Within ML-GW (G0W0@r²SCAN), Ga3GeSbSe8 (C2/c) is found to have an estimated E_g of 2.17 eV.